Machine-learning estimates, not calculations

monoclinic HfO2, nearest-neighbor pair of Nb on the Hf site and Br replacing an O atom by ML-estimated HSE06 → E_B (neutral) 1.56 eV
Ge-I, In_Ge-Cr_i pair by ML-estimated HSE06 → neutral complex dissociation energy 1.24 eV